Machine-learning estimates for known or invented materials.

With ML-r2SCAN+U, we obtain for a (0 0 1)-oriented Tm$_{3}$Sc$_{10}$GaO$_{21}$ surface in #71 (from the bulk band edges) (remark: 4f levels left out) an ionization energy of 5.74 eV.
Calculations on non-crystalline Sb$_{43}$Te$_{34}$Sn$_{23}$ with ML-r2SCAN with HSE06's shift (remark: a learned potential made the glass; this method failed a lab check) yield a predicted Tauc gap of 0.27 eV.
With an ML model of a learned potential, we obtain for non-crystalline Se$_{65}$Sb$_{28}$Te$_{7}$ a density of 5.14 g/cm³.
With ML-r2SCAN+rVV10, we obtain for the zabuyelite-structured Li$_{2}$CO$_{3}$(001)/TiN(001) interface (remark: this method failed a lab check) a work of separation of 0.51 J/m².
With ML-r2SCAN with hybrid band edges, we obtain for a Zr$_{0.7}$Ti$_{0.3}$O$_{1.71}$N$_{0.19}$ gate dielectric on 1L WSe$_{2}$ (remark: a learned potential made the glass; this method failed a lab check) an electron barrier of 0.47 eV.
With ML-r2SCAN+rVV10, we obtain for non-crystalline MgO–TiO$_{2}$ (74 mol% MgO, 26 mol% TiO$_{2}$) (remark: a learned potential made the glass) a Young's modulus of 123 GPa.
With ML-r2SCAN+rVV10, we obtain for non-crystalline Ti$_{0.84}$Al$_{0.16}$O$_{1.33}$N$_{0.4}$ (remark: a learned potential made the glass) a Young's modulus of 153 GPa.
Calculations on a Ga-on-B antisite (Ga$_\text{B}$) in Cs$_{2}$GaBSe$_{4}$ in #5 (in the growth that favours it most) with ML-r2SCAN+rVV10 with HSE06 band edges (remark: further charges may be stable) yield a formation energy with Fermi level in mid gap of 0.15 eV.
Calculations on a film of largely disordered BeV on ZrO$_{2}$ with ML-r2SCAN meta-GGA (remark: a learned potential made the glass; this method failed a lab check) yield an effective work function of 3.75 eV.
Calculations on ordered SiSe$_{1.2}$S$_{0.8}$ in #82 with ML-HSE06 hybrid DFT yield a predicted band gap of 3.51 eV.
Calculations on EuCo$_{2}$Al in #62 with ML-r2SCAN meta-GGA yield a shear modulus of 35.4 GPa.
With ML-r2SCAN+rVV10 with HSE06 band edges, we obtain for a F atom occupying a Te lattice site (F$_\text{Te}$) in ZrSnTe$_{4}$ in #36 (remark: further charges may be stable) a transition level above valence band (+1/0) of 0.62 eV.
Calculations on Tl$_{2}$Mg$_{13}$Cd$_{4}$Te$_{18}$ in #25 with ML-r2SCAN and PBEsol+U yield an electronic permittivity of 6.40.
With ML-HSE06 hybrid DFT, we obtain for Ca$_{4}$CoSbO$_{8}$ in #65 an electronic permittivity of 3.86.
With ML-r2SCAN+rVV10, we obtain for a film of CsCl-type PrMg(110) on tetragonal LaCuOS(001) (remark: this method failed a lab check) a work of separation of 2.23 J/m².
Calculations on a N atom occupying a Sb lattice site (N$_\text{Sb}$) in diantimony triselenide (Sb$_{2}$Se$_{3}$) in #14 with ML-HSE06 hybrid DFT (remark: further charges may be stable) yield a transition level above valence band (0/-1) of 1.01 eV.
With ML-r2SCAN and r2SCAN+rVV10, we obtain for Hg$_{2}$ZnTeS$_{2}$ in #36 a static dielectric constant of 16.6.
With ML-r2SCAN meta-GGA, we obtain for amorphous SiO$_{2}$/HfO$_{2}$ with a mixed-oxide dipole layer (50% Ca, 50% Pm) (remark: a learned potential made the glass; this method failed a lab check; the HfO2 is largely crystalline) a threshold shift of -0.743 V.
With ML-r2SCAN+rVV10, we obtain for MgGe$_{3}$S$_{4}$ in #28 a bulk modulus of 40.3 GPa.
Calculations on the (111) surface of ScAs3S6 in Pbam with ML-r2SCAN+rVV10 yield an ionization energy of 5.61 eV.
Calculations on AgZn2LuO4 in P3 with ML-r2SCAN meta-GGA yield a mean lattice thermal conductivity with one isotope of each element at 300 K by the Boltzmann equation in r2SCAN of 2.84 W/(m K).
With ML-HSE06 hybrid DFT, we obtain for MgF2 in I4/m an electronic permittivity of 1.86.
With ML-r2SCAN meta-GGA, we obtain for AcPtSn in P-62m a plasma energy in r2SCAN of 2.16 eV.
Calculations on NbSn2 on AlP(110) with ML-r2SCAN with HSE06 band edges (remark: this method failed a lab check) yield an electron barrier of 0.83 eV.